Estimates, from a fitted model

For each compound: ML-estimated heat conductivity [W m⁻¹ K⁻¹]; ML-estimated melting point [K]
R-3m BaMgSe2 1.46 1600
Ti$_3$Ru$_3$Sb$_4$ 4.40 1700
CuIn$_{0.91}$Al$_{0.09}$S$_2$ 3.69 1300
TiAlCo 11.9 1600
Cs$_3$BSe$_4$ 0.63 870
Al$_2$CoS$_4$ (Fd$\bar{3}$m, #227) 2.86 1600
BBr 5.7 460
K3Si2Hg2As5 0.92 960
Zn$_3$In$_3$Sb$_3$As$_2$ 3.04 940
Br7RbFe3S 0.78 710
Gd$_{0.98}$Ce$_{0.02}$V$_6$Sn$_6$ 4.26 1600
Ge$_{0.7}$In$_{0.3}$ 17.3 570
TmNiAs 5.4 1800
AlAs$_{0.29}$Sb$_{0.71}$ 19.6 1400
chromium(VI) fluoride 1.57 260
Zr$_{0.8}$Ti$_{0.2}$CoBi 7.1 1600